# Values estimated by a neural network for possibly hypothetical materials (not simulated directly)

CuGa2/InGaAs2(001) Schottky junction / ML-r2SCAN with HSE06 band edges (remark: this method failed a lab check) / electron barrier: 0.02 eV
ZrAs on ZnO(0001) / ML-r2SCAN with HSE06 band edges (remark: this method failed a lab check) / electron barrier: -0.73 eV
LuSi/GaSb(110) Schottky junction / ML-r2SCAN with HSE06 band edges (remark: this method failed a lab check) / electron barrier: 0.27 eV
TiGa3/4H-SiC(0001) Schottky junction / ML-r2SCAN with HSE06 band edges (remark: this method failed a lab check) / electron barrier: 1.24 eV
Ta3Au/AlGaN2(000-1) Schottky junction / ML-r2SCAN with HSE06 band edges (remark: this method failed a lab check) / electron barrier: 1.79 eV
Zr5Ge3 on ZnO(0001) / ML-r2SCAN with HSE06 band edges (remark: this method failed a lab check) / electron barrier: -0.77 eV
Y3Si5/AlGaN2(0001) Schottky junction / ML-r2SCAN with HSE06 band edges (remark: this method failed a lab check) / electron barrier: 1.28 eV
YRh5 on ZnO(0001) / ML-r2SCAN with HSE06 band edges (remark: this method failed a lab check) / electron barrier: -0.42 eV
TaNi3/Ga2AsSb(001) Schottky junction / ML-r2SCAN with HSE06 band edges (remark: this method failed a lab check) / electron barrier: 0.17 eV
Ti3SiC2/AlAs(110) Schottky junction / ML-r2SCAN with HSE06 band edges (remark: this method failed a lab check) / electron barrier: 0.66 eV
Ta3Sn/GaN(0001) Schottky junction / ML-r2SCAN with HSE06 band edges (remark: this method failed a lab check) / electron barrier: 0.48 eV
TiZn2/β-Ga2O3(100) Schottky junction / ML-r2SCAN with HSE06 band edges (remark: this method failed a lab check) / electron barrier: 0.13 eV